Properties predicted by machine learning (not calculations):

ML-HSE06 gives NaAg(CN)2 in #12 a predicted band gap of 4.10 eV.